# ML estimates for real and hypothetical materials

ML-DFT-HSE06 run on Si12H12Ag2ZnN8 (P-421c) finished: estimated bandgap energy = 3.1 eV
ML-HSE06 with spin-orbit coupling run on BaSb2Te4 (R-3m) finished: estimated bandgap energy = 0.4 eV
ML-DFT-HSE06 run on Nd2As3Ru3O16 (P4/nmm) (remark: 4f levels left out) finished: estimated bandgap energy = 1.0 eV
ML-HSEsol run on CsBiSeS (R3m) finished: estimated bandgap energy = 1.7 eV